All results below come from a machine-learned surrogate that estimates what the named method would give; none is a calculation or measurement. Some random noise has been added.

Evaluating the neutral-pair binding energy (positive when the pair is more stable than its separate neutral parts) for ZnO (P63mc) containing the Fe_i defect and the Ag_i defect as nearest neighbours with ML-predicted HSE06 gives 0.3 eV.
Q: What is the ML-predicted HSE06 neutral binding energy (referenced to the two isolated neutral defects, positive if pairing is favoured) for the 1NN complex of a single Te vacancy with the H adatom in monolayer MoTe2? A: 1.9 eV.
Our ML-predicted HSE06 estimate of the pair binding energy (neutral charge states, negative if unbound) for As at a site normally held by O in the first coordination shell of an extra H atom between lattice sites in quartz-type GeO2 is 2.4 eV.
In this work, the neutral-state binding energy for the nearest-neighbour pair of interstitial Na and C on the Sb sublattice in zinc-blende GaSb at the ML-predicted HSE06 level is 0.69 eV.
The defect-pair binding energy (all species neutral, positive for attraction) obtained with ML-predicted HSE06 for the Mg_Si substitutional defect and one Br atom in place of a host O atom side by side in SiO2 (P3221) is 7.3 eV.
